Machine-learning estimates, not calculations

formula; space group; system; functional; result
diamond (carbon); -; H–Cr complex (Hᵢ–Cr_C); ML-predicted HSE06; binding energy (positive if they attract) (Cr_C(0) + H_i(-1) → Cr_C–H_i(-1)) 1.18 eV
cubic indium(III) oxide; -; C–S complex (Cᵢ–S_O); estimated HSE06; binding energy (positive if they attract) (S_O(0) + C_i(+4) → S_O–C_i(+4)) 0.22 eV
zinc-blende ZnSe; F-43m; K on Zn's site next to Li on Zn's site; surrogate HSE06; binding energy (positive if they attract) (K_Zn(-1) + Li_Zn(-1) → K_Zn–Li_Zn(-2)) -0.3 eV
β-gallium(III) oxide; C2/m, #12; Mo–F complex (Mo_Ga–F_O); ML-predicted HSE06; binding energy (positive if they attract) (between neutral defects) 0.07 eV
β-silicon nitride; -; Ga–B complex (Ga_Si–B_Si); estimated HSE06; binding energy (positive if they attract) (B_Si(0) + Ga_Si(0) → B_Si–Ga_Si(0)) 0.66 eV
rhombohedral LAO; -; Be–Ta complex (Beᵢ–Ta_La); ML-HSE06; binding energy (positive if they attract) (Ta_La(-1) + Be_i(0) → Ta_La–Be_i(-1)) 1.49 eV
wurtzite AlN; P63mc; Ca on Al's site next to interstitial C; estimated HSE06; binding energy (positive if they attract) (Ca_Al(-1) + C_i(+2) → Ca_Al–C_i(+1)) 1.72 eV
sphalerite-type cadmium telluride; -; Mg–F complex (Mg_Cd–F_Te); ML-HSE06; binding energy (positive if they attract) (F_Te(-1) + Mg_Cd(0) → F_Te–Mg_Cd(-1)) 0.36 eV
zinc blende ZnS; F-43m, #216; Na–C complex (Na_Zn–C_Zn); ML-predicted HSE06; binding energy (positive if they attract) (between neutral defects) 2.27 eV
silicon-I; -; F–Cu complex (Fᵢ–Cuᵢ); estimated HSE06; binding energy (positive if they attract) (Cu_i(+1) + F_i(+1) → Cu_i–F_i(+2)) -0.2 eV
tetragonal STO; -; Ge–As complex (Ge_Ti–As_Sr); ML-estimated HSE06; binding energy (positive if they attract) (As_Sr(-1) + Ge_Ti(0) → As_Sr–Ge_Ti(-1)) -0.01 eV
corundum (aluminum oxide); -; Cr–Ca complex (Crᵢ–Ca_Al); estimated HSE06; binding energy (positive if they attract) (between neutral defects) 5.09 eV
cubic scandia; -; Si–Ga complex (Si_Sc–Ga_Sc); surrogate HSE06; binding energy (positive if they attract) (Fermi level at the conduction band's bottom) 0.19 eV
quartz-type germania; -; Y–C complex (Y_Ge–C_Ge); ML-HSE06; binding energy (positive if they attract) (C_Ge(0) + Y_Ge(0) → C_Ge–Y_Ge(0)) 1.4 eV
wurtzite ZnO; P63mc; C on O's site next to Sc on Zn's site; ML-estimated HSE06; binding energy (positive if they attract) (C_O(+1) + Sc_Zn(+1) → C_O–Sc_Zn(+2)) -0.25 eV
hexagonal gallium nitride; -; O–C complex (Oᵢ–C_N); ML-HSE06; binding energy (positive if they attract) (C_N(+3) + O_i(+1) → C_N–O_i(+4)) 2.76 eV